Estimates for ideal, clean interfaces

According to ML-predicted r2SCAN+rVV10, Pnma Fe3C(010) on Pnma BaI2(001) (remark: this method failed a lab check: work of separation) has a work of separation of 0.63 J/m².

At the ML-predicted r2SCAN+rVV10 level, ZnIn2Se4 (100)/hexagonal CuAlO2 (10-10) shows a work of separation of 0.64 J/m².